Learned estimates of DFT results for possibly hypothetical materials (not calculations)

In₂AlSb₃ (I4̄m2, #119), V(Sb)⁰, Sb-rich limit / ML-r2SCAN+rVV10 / formation energy 2.74 eV
La₂YB₃O₉ (C2/c, #15), V(La)⁰, La-rich limit / ML-r2SCAN+U / formation energy 14.68 eV